According to ML-HSE06 hybrid DFT, BaNi3(P2O7)2 (#14) has a predicted band gap of 5.53 eV.
At the ML-HSE06 hybrid DFT level, C13H14Cl2Se2O2RhS (#2) shows a predicted band gap of 2.38 eV.
At the ML-HSE06 hybrid DFT level, Sc4LiPu3O8 (#166) shows a predicted band gap of 0.00 eV.
According to ML-HSE06 hybrid DFT, Zn3PI3 (#6) has a predicted band gap of 2.66 eV.
According to ML-HSE06 hybrid DFT, Fe2Si3Ni21Sn6Bi6Sb (#63) has a predicted band gap of 0.00 eV.
At the ML-HSE06 hybrid DFT level, Ti4BN2 (#12) shows a predicted band gap of 0.00 eV.
According to ML-HSEsol, Sr16Cd7SnP16 (#1) has a predicted band gap of 1.21 eV.
According to ML-HSE06 hybrid DFT, Mg7RuMo16O56 (P1) has a predicted band gap of 2.17 eV.
According to ML-DD-RSH-CAM with spin-orbit coupling, LiZnCl3 (#1) has a predicted band gap of 8.25 eV.
According to ML-HSE06 hybrid DFT, SrLa4Zr7Te12S6 (P3m1) has a predicted band gap of 0.00 eV.
At the ML-HSE06 hybrid DFT level, SrYPd2 (#38) shows a predicted band gap of 0.00 eV.
At the ML-HSE06 hybrid DFT level, CsRbAl2As2O7 (Imm2) shows a predicted band gap of 5.18 eV.
At the ML-HSE06 hybrid DFT level, Tl3TaSe4 (#217) shows a predicted band gap of 2.76 eV.
According to ML-HSE06 hybrid DFT, Ba2TaN3 (#64) has a predicted band gap of 2.93 eV.
According to ML-HSE06 hybrid DFT, MgHg2Cd2Te5 (#119) has a predicted band gap of 1.05 eV.
At the ML-G0W0 with spin-orbit coupling level, Ti2Ge2Bi2SO14 (Imm2) shows a predicted band gap of 4.16 eV.
According to ML-HSE06 hybrid DFT, RbMgAuSe2 (#67) has a predicted band gap of 2.84 eV.
At the ML-HSE06 hybrid DFT level, Rb2ScU3O12 (R-3m) shows a predicted band gap of 3.12 eV.
At the ML-HSE06 hybrid DFT level, CsCdBiBr6 (#149) shows a predicted band gap of 4.19 eV.
According to ML-HSE06+D3, BaSnSb2 (#122) has a predicted band gap of 0.16 eV.
According to ML-HSE06 hybrid DFT, Co2WGe (#123) has a predicted band gap of 0.00 eV.
At the ML-HSE06 hybrid DFT level, C6H6ClNO2 (#11) shows a predicted band gap of 3.70 eV.
At the ML-HSE06 hybrid DFT level, O15H12N4 (P-1) shows a predicted band gap of 5.09 eV.
According to ML-HSE06 hybrid DFT, SrAc2S4 (#122) has a predicted band gap of 3.44 eV.
At the ML-GW (G0W0 from r²SCAN) level, Li2CdGeS4 (Pmn21) shows a predicted band gap of 4.13 eV.
According to ML-HSE06 hybrid DFT, NbV3H2O9 (#15) has a predicted band gap of 2.37 eV.
At the ML-HSE06 hybrid DFT level, FeCrTe2 (#8) shows a predicted band gap of 0.10 eV.
At the ML-HSEsol level, NbFBr4 (#8) shows a predicted band gap of 2.67 eV.
According to ML-HSE06 hybrid DFT, KNbTe2 (R3m) has a predicted band gap of 1.04 eV.
At the ML-HSE06 hybrid DFT level, Sr2AlGa3O8 (#1) shows a predicted band gap of 4.90 eV.
According to ML-HSE06 hybrid DFT, MgCa2BN3 (#123) has a predicted band gap of 1.45 eV.
At the ML-HSE06 hybrid DFT level, Cs3Ga2AlTe6 (#140) shows a predicted band gap of 1.87 eV.